ML estimates (not calculations):

When LiCu2SbO4 (space group No. 15) is calculated with ML-DFT-r2SCAN, the predicted Eg is 0.7 eV. When Na2Be3Te4 (space group No. 6) is calculated with ML-DFT-r2SCAN, the predicted Eg is 2.3 eV. We ran ML-DFT-r2SCAN on Eu(HfO3)Cl (space group No. 62) and found that its predicted Eg is 0.4 eV. When Hf2ZrN (space group No. 52) is calculated with ML-DFT-r2SCAN, the predicted Eg is 0.0 eV. When EuYHf2N4 (space group No. 166) is calculated with ML-DFT-r2SCAN, the predicted Eg is 0.0 eV. We ran ML-r2SCAN+rVV10 on C26H20N2O2S4 (space group No. 2) and found that its predicted Eg is 1.4 eV. When Si2AsSe2 (space group No. 166) is calculated with ML-r2SCAN+rVV10, the predicted Eg is 0.0 eV. When Cu4PdRh (space group No. 129) is calculated with ML-DFT-r2SCAN, the predicted Eg is 0.0 eV. When Cu5Se4 (space group No. 121) is calculated with ML-DFT-r2SCAN, the predicted Eg is 0.0 eV. We ran ML-r2SCAN+U on SrMgB2O5 (space group Pbca) and found that its predicted Eg is 5.6 eV. We ran ML-r2SCAN+rVV10 on Sn2O3 (space group No. 11) and found that its predicted Eg is 1.7 eV. We ran ML-DFT-r2SCAN on Ba3Ag4P2 (space group No. 12) and found that its predicted Eg is 0.0 eV. When (NH4)2MgF4 (space group No. 14) is calculated with ML-r2SCAN+rVV10, the predicted Eg is 7.2 eV. We ran ML-r2SCAN+rVV10 on La4BiAs2Te (space group No. 10) and found that its predicted Eg is 0.0 eV. When Mg3In3Ga2 (space group No. 12) is calculated with ML-DFT-r2SCAN, the predicted Eg is 0.0 eV. When CrGaO3 (space group No. 11) is calculated with ML-r2SCAN+U, the predicted Eg is 3.0 eV.